Crystal, Space group, System, Functional, Remark, Result
In3Pd4Si4, Cmmm, (110) surface, ML-DFT (r2SCAN), -, E_surf 0.84 J/m^2
BaS16Zn15, P63mc, "neutral V_S, in the sulfur-rich limit", ML-DFT (r2SCAN), -, energy of formation 3.61 eV
Cd3GaSbSe2S, Pmm2, at 300 K, ML-r2SCAN+rVV10, -, isotopically pure lattice thermal conductivity 4.3 W/m·K
La2O2Te(103) (I4/mmm)/Cu2GeSe3(010) (Cc) heterointerface, -, -, ML-r2SCAN+rVV10 with HSE06 band edges, -, valence band offset ΔEv (positive if lower in Cu2GeSe3) -0.29 eV
ordered K2Sn2.75Ge0.25S4, C2, -, ML-hybrid DFT (HSE06), -, estimated band-gap energy 2.10 eV
"HfSiO4(110) (I41/amd)/CoGe2(111) (Cmce), lattice match 3", -, -, ML-r2SCAN+rVV10, this method failed a lab check, ideal work of separation 0.67 J/m^2
lutetium hafnate, Fd-3m, -, ML-r2SCAN+rVV10, -, hole effective mass 1.37 m0
Co2NiSn14Pt9, Im-3m, "Sn and Pt on each other's sites, charge: 0", ML-DFT (r2SCAN), -, site-exchange energy for two neighboring atoms 2.13 eV
"YSi2(11-20) (P6/mmm)/Ba2ZnO3(001) (C2/c) Schottky contact, lattice match 2", -, -, ML-r2SCAN+rVV10 with HSE06 band edges, this method failed a lab check, Schottky barrier Φn 1.06 eV
AlLaO8P2, P-3, "neutral V_O, in the oxygen-rich limit", ML-DFT (r2SCAN), -, energy of formation 4.70 eV
AlBiGa2O6, C2/c, -, ML-DD-RSH-CAM with spin-orbit coupling, -, estimated band-gap energy 4.86 eV
Br6GeLi2Sr, Cmc21, -, ML-r2SCAN+U, -, hole effective mass 2.76 m0